Learned estimates of DFT results for known or invented materials (not simulated directly).

PaS<sub>2</sub>I (#59); ML-r²SCAN+rVV10; energy distance from the lowest conduction band to the next 0.00 eV
Ca5PbBr12 (C2/m); ML-r²SCAN+rVV10 shifted to the HSE06 gap; photon energy hν at the 1 per micron onset of direct absorption 4.96 eV